- β-Al$_{0.5}$Ga$_{1.5}$O$_{3}$/β-Al$_{0.25}$In$_{0.25}$Ga$_{1.5}$O$_{3}$ heterojunction, pseudomorphic on β-In$_{0.25}$Ga$_{1.75}$O$_{3}$(010): an ML model of a dielectric-dependent hybrid+SOC (remark: this method failed a lab check) band offset CBM(β-Al$_{0.25}$In$_{0.25}$Ga$_{1.5}$O$_{3}$) − CBM(β-Al$_{0.5}$Ga$_{1.5}$O$_{3}$) -0.42 eV
- NaLi$_{2}$As (Pmmn): ML-HSE06 estimated electronic band gap 1.34 eV
- Zr$_{4}$TiAl$_{9}$Ru$_{2}$ (Pmm2): ML-r²SCAN estimated electronic band gap 0.00 eV
- glassy gallium-germanium-selenium (33 at.% Ga, 30 at.% Ge and 37 at.% Se): ML-r2SCAN with HSE06's shift (remark: a learned potential made the glass; this method failed a lab check) estimated Tauc gap energy E$_{T}$ 0.95 eV
- In$_{0.125}$Al$_{0.875}$N/In$_{0.125}$Al$_{0.75}$Ga$_{0.125}$N heterojunction, pseudomorphic on In$_{0.25}$Ga$_{0.75}$N(10−10): ML-HSE06+SOC (remark: this method failed a lab check) band offset CBM(In$_{0.125}$Al$_{0.75}$Ga$_{0.125}$N) − CBM(In$_{0.125}$Al$_{0.875}$N) -0.13 eV
- C$_{8}$H$_{14}$N$_{6}$S$_{2}$Zn (010) (P-1): ML-r2SCAN+rVV10 ionization potential (IP) 5.72 eV
- Sb$_{2}$SiS$_{5}$ (P1), interstitial antimony diffusion, ion charge: 2, path: the easiest: ML-HSE06 on a learned potential's paths diffusion barrier 0.50 eV
- Mg$_{3}$Sc$_{2}$Zn$_{3}$In$_{2}$Co$_{2}$ (P4/mmm): ML-r²SCAN ΔE$_{f}$ -0.19 eV per atom